At the ML-r²SCAN+rVV10 shifted to the HSE06 gap level, rhombohedral Bi2P2Se6 (space group R-3) shows a refractive index n (λ → ∞) of 3.4.
According to ML-r²SCAN with HSE06 band edges, C_O in tetragonal Hf2ON2 (space group I4/mmm) (in the growth regime where the defect forms most readily) (remark: further charges may be stable) has an E_form at the VBM (q = +1) of 4.0 eV.
At the ML-r2SCAN meta-GGA level, monoclinic Al2MgCaSr2F14 (space group C2/c) shows a widest gap in the phonon density of states of 33 cm⁻¹.
At the ML-r2SCAN meta-GGA level, hexagonal Pd2NiTi6 (space group P-62m) shows a reflectivity (550 nm) of 55 %.
According to ML-r2SCAN meta-GGA, monoclinic KSiGe3BiMo4O22 (space group Cc) has a highest polar longitudinal optical phonon frequency of 1033 cm⁻¹.
At the ML-r2SCAN meta-GGA level, EuCo4Sb12 (space group Im-3) shows a bulk modulus divided by modulus of rigidity of 1.5.
According to ML-r²SCAN+rVV10, tetragonal MgBi4Te5 (space group I4/m) has an interband imaginary permittivity ε″ at 0.75 eV of 26.
According to ML-r2SCAN meta-GGA, monoclinic Cu2Ca2TeO6Br2 (space group P2_1/c) (for T = 300 K) has a phonon frequency below which 50% of the heat is carried of 49 cm⁻¹.
At the ML-r2SCAN meta-GGA level, Sr3Ta6Co3Sn2Rh (space group Cmcm) shows an interband imaginary permittivity ε″ at 5 eV of 8.3.
At the ML-r2SCAN meta-GGA level, monoclinic Ga2Ba3 (space group C2/c) shows a reflectivity (550 nm) of 47 %.
At the ML-r²SCAN+rVV10 shifted to the HSE06 gap level, orthorhombic BiLiOS (space group Pca2_1) shows a refractive index at 589 nm for light polarized along c of 3.6.
At the ML-r²SCAN+rVV10 level, monoclinic UCs3Sb3S9 (space group C2/m) shows an effective hole mass for density of states calculations of 5 mₑ.
According to ML-r²SCAN shifted to the HSE06 gap, orthorhombic La2Hf2O7 (lanthanum hafnium oxide) (space group Pbcn) has a photon energy at which the direct absorption coefficient reaches 1 μm⁻¹ of 6.2 eV.
According to ML-r²SCAN+rVV10 and r²SCAN, triclinic ZnNa3K3Se4 (space group P1) has a frequency of the most intense IR-active phonon of 166 cm⁻¹.
At the ML-r²SCAN with HSE06 band edges level, Br_S in orthorhombic SnNi2MgSeS3 (space group Pmn2_1) (in the growth regime where the defect forms most readily) (remark: further charges may be stable) shows an E_form at the VBM (q = +1) of 0.2 eV.
According to ML-r2SCAN meta-GGA, hexagonal RhAgSe2 (space group P6_3/mmc) has a me* in the ab plane of 0.27 mₑ.